entry: tetragonal CaK3F5 (I4/mcm, No. 140) | ML-estimated lattice constant a | 7.07 Å
Room-temperature ML-estimated lattice constant a of Er5Mn3O13 (P63/m): 9.92 angstroms
tetragonal Pd2In2Ho (I4/mmm, No. 139) is described by an ML-estimated lattice constant of 6.9 Å.
props['cubic ordered In0.75Ga0.25Sb (P-43m, No. 215)']['ML-estimated unit-cell parameter a'] = '0.642 nm'
Li6Mn3MgO10 (space group R-3) is associated with an ML-estimated in-plane lattice constant of 7.8 Å.
At 300 K, Ce2Mn2.4Ba0.6Cu9P7 (P-6) has an ML-estimated lattice constant a of 1.127 nm.